Pnna BiNbO4(010) on I-43d Sc4C3(100) by ML-r²SCAN+rVV10 with HSE06 band edges -> valence band offset of the film with respect to the substrate -3.48 eV
ZrTaBe4 (F-43m), (110) surface by ML-r2SCAN -> specific surface energy 2.50 J/m2
Rb2Cr2SnSe6 (#12) by ML-r²SCAN+rVV10 -> bulk modulus B0 38.5 GPa
Al-terminated LiAlO2(101) (γ-LiAlO2 structure)–Na(110) interface by ML-r²SCAN+rVV10 (remark: this method failed a lab check) -> ideal work of separation 1.14 J/m2
Sb3Ti on amorphous SiO2 by ML-r2SCAN (remark: a learned potential made the glass) -> W_sep (unrelaxed) 0.08 J/m2
MgO(100) (Fm-3m) on top of YVO4(100) (I41/amd) by ML-r²SCAN+rVV10 with HSE06 band edges -> valence band offset of the film with respect to the substrate 1.58 eV
Ba3Al2HfO8 (11-21) surface (#164) by ML-r2SCAN -> VBM depth below vacuum 4.49 eV
R-3m RbYS2(10-11) on Fd-3m Si(110), fit 2 by ML-r²SCAN+rVV10 with HSE06 band edges -> valence band offset of the film with respect to the substrate -1.79 eV
a-Mo68Ni11Si21 by ML-r2SCAN (remark: a learned potential made the glass) -> mass density (ρ) 8.82 g cm⁻³
Ni2Be2S (#187) by ML-r2SCAN -> G-modulus 43.8 GPa
Mg8TlGe2C4 (P-3m1) by ML-r2SCAN -> intraband plasma energy at the r2SCAN level 4.38 eV
LiCdSb (0001) surface (#194) by ML-r2SCAN -> work function Φ 2.97 eV